* MnAl(101) on HfSiO4(100): ML-r2SCAN+rVV10 with HSE06 band edges (remark: this method failed a lab check) hole barrier 5.0 eV
* NdSb(100) on TiO2(100) [P4_2/mnm], fit 2: ML-r2SCAN+rVV10 with HSE06 band edges (remark: this method failed a lab check; 4f levels left out) hole barrier 3.0 eV
* Ta(110) on orthorhombic RuO2(110): ML-r2SCAN+rVV10 with HSE06 band edges (remark: this method failed a lab check) hole barrier 1.4 eV
* Ru(0001) on K2Te(111): ML-r2SCAN+rVV10 with HSE06 band edges (remark: this method failed a lab check) hole barrier 2.7 eV
* Co2Si(001) on Ba3In2O6(001): ML-r2SCAN+rVV10 with HSE06 band edges (remark: this method failed a lab check) hole barrier 2.4 eV
* IrGe(001) on CuInTe2(110): ML-r2SCAN+rVV10 with HSE06 band edges (remark: this method failed a lab check) hole barrier 0.4 eV
* Ni2Si(100) on Sr3Ti2O7(001): ML-r2SCAN+rVV10 with HSE06 band edges (remark: this method failed a lab check) hole barrier 3.1 eV
* HoHg(100) on SnO2(110), fit 3: ML-r2SCAN+rVV10 with HSE06 band edges (remark: this method failed a lab check; 4f levels left out) hole barrier 3.5 eV
* YGa2(0001) on BaTiF6(11-20): ML-r2SCAN+rVV10 with HSE06 band edges (remark: this method failed a lab check) hole barrier 6.2 eV
* TiN(100) on AlGaAs2(001) [zincblende (100)]: ML-r2SCAN+rVV10 with HSE06 band edges (remark: this method failed a lab check) hole barrier 0.8 eV
* LiPb(11-20) on ScAl3N4(010) [wurtzite (11-20)]: ML-r2SCAN+rVV10 with HSE06 band edges (remark: this method failed a lab check) hole barrier 2.8 eV
* I4/mmm Gd2BiO2(001) on I41/a SrMoO4(001): ML-r2SCAN+rVV10 with HSE06 band edges (remark: this method failed a lab check; 4f levels left out) hole barrier 4.8 eV
* P6222 NbGe2(10-10) on P31c Si3N4(10-10): ML-r2SCAN+rVV10 with HSE06 band edges (remark: this method failed a lab check) hole barrier 2.3 eV
* Pd5B2(201) on ZrSe3(001): ML-r2SCAN+rVV10 with HSE06 band edges (remark: this method failed a lab check) hole barrier 0.7 eV
* SrHg(110) on Sr3SiO5(101): ML-r2SCAN+rVV10 with HSE06 band edges (remark: this method failed a lab check) hole barrier 3.9 eV
* HoHg(110) on RbYS2(10-14): ML-r2SCAN+rVV10 with HSE06 band edges (remark: this method failed a lab check; 4f levels left out) hole barrier 3.0 eV